Properties predicted by machine learning for possibly hypothetical materials (not simulated directly).

With ML-hybrid DFT (HSE06), we obtain for ZnCsBr3 (P63/mmc) an electronic permittivity of 3.27.
Calculations on CdPbBr4 (P2/c) with ML-r2SCAN and r2SCAN+rVV10 yield an electronic permittivity of 4.32.
With ML-HSE06, on the structure from r2SCAN, we obtain for BeCdO2 (I-42d) an electronic permittivity in HSE06 of 3.92.
With ML-hybrid DFT (HSE06), we obtain for W2K2O7 (C2/c) an electronic permittivity of 2.73.